These calculated values have been blurred a little, so none is exact.

Approximate dielectric-dependent hybrid + SOC hole barrier from β-Al0.5In0.25Ga1.25O3 into β-Al0.5Ga1.5O3 for β-Al0.5In0.25Ga1.25O3/β-(AlxGa1−x)2O3 (x = 0.25) on β-Ga2O3(001) (remark: this method failed a lab check: barrier for holes): about 0.01 eV.
The approximate PBE0 data give the binding energy for (Sc_Zr–V_O)[1+] formed from Sc_Zr[1−] + V_O[2+] (positive if bound) for a Sc substitutional on Zr paired with an O monovacancy (Sc_Zr–V_O) in m-ZrO2 as 0.40 eV.
In the approximate r2SCAN with HSE06 band edges description of amorphous SiO2 with an Al3Ti metal gate (remark: a learned potential made the glass; doubtful), the φ_Bp is about 4.90 eV.
Going by approximate r2SCAN+rVV10 with HSE06 band edges, the electron barrier from SrSe into CdSe for P63mc CdSe(10-10) on Fm-3m SrSe(100) should be -1.2 eV.
The entry for diffusion of W-site Ag via W vacancies in W records the approximate DFT (r2SCAN) maximum saddle-point energy of jumps in which the solute moves as about 0.77 eV.
Here the electron barrier from In2Se3-tet into LaOBr for the LaOBr/In2Se3-tet vdW heterojunction is given by approximate r2SCAN+rVV10 with HSE06 band edges as about 1.51 eV.
Next is diffusion of Ca-site Sn via Ca vacancies in CaF2 (Fm-3m, cubic, fluorite-type, neutral charge state), where approximate DFT (r2SCAN) puts the maximum saddle-point energy of jumps in which the solute moves at 1.36 eV.
